A fitted model's guesses for possibly hypothetical materials (not calculations):

At the ML-DFT (r2SCAN) level, GaAu2Ag (P6_3/mmc) shows an imaginary part of the dielectric constant due to interband transitions at 1.25 eV of 26.9.

At the ML-r2SCAN+rVV10 level, Rb3Sr2US6 (Pmm2) (at 300 K) shows a κ-weighted median phonon relaxation time of 14.0 ps.

According to ML-r2SCAN+rVV10, Ca6P3F (Cmc2_1) has a magnetic moment per atom of 0.111 μB/atom.

According to ML-DFT (r2SCAN), ordered Ca0.5Sr0.5CrO4 (R-3) has a Debye temperature θD of 342 K.

At the ML-HSE06 + spin-orbit coupling level, the AlGaAs (81.25% Al)–AlP heterointerface on a (001) GaAs substrate shows an estimated band gap Eg of Al0.8125Ga0.1875As of 1.98 eV.

At the ML-DFT (r2SCAN) level, SmMoO4Cl (C2/m) shows a DOS effective mass md* of the conduction band of 1.81 m0.

According to ML-r2SCAN + spin-orbit coupling, Ca4PS2Cl (I4/mmm) has a SOC-induced conduction-band spin splitting of 0.0 meV.

At the ML-DFT (r2SCAN) level, Ca4Cr2TaS9 (P321) shows a DOS effective mass md* of the conduction band of 3.6 m0.

At the ML-r2SCAN+rVV10 level, NdAsTe (Pnma) shows an energy separation ΔE to the next valence band of 0.000 eV.

According to ML-DFT (r2SCAN), IrRu3S8 (Immm) has a bulk-to-shear modulus ratio of 1.69.

According to ML-DFT (r2SCAN), MgAg3 (Imm2) has a Debye temperature θD of 240 K.

At the ML-r2SCAN+U level, CrBa3SbO7 (I4mm) shows a hole effective mass mh* in the (001) plane of 2.19 m0.

According to ML-DFT (r2SCAN), BaAg2S2 (P-3m1) has a phonon contribution to the static permittivity of 7.9.

According to ML-DFT (r2SCAN), Si3B22C4 (P321) has a width of the largest phonon bandgap of 88 cm⁻¹.

At the ML-DFT (r2SCAN) level, Cu2Pt5W (I4/mmm) shows a reflectivity (633 nm) of 63.9 %.

At the ML-DFT (r2SCAN) level, VPb3 (Pnnm) shows a maximum local magnetic moment of 2.21 Bohr magnetons.